| Crystal | Space group | Case | Functional | Tunnelling contribution as a percentage of thermal conductivity |
|---|---|---|---|---|
| BaSbS3 | P21, no. 4 | 300 K | ML-r2SCAN+rVV10 | 17.9 |
| YTa3Al3Si3Bi3O24 | P21/c, no. 14 | 300 K | ML-r2SCAN+rVV10 | 22.2 |
| Ca2Si | Pnma, no. 62 | 300 K | ML-r2SCAN | 10.4 |
| Ni2Mn3O8 | P42/nmc, no. 137 | 300 K | ML-r2SCAN+U | 1.5 |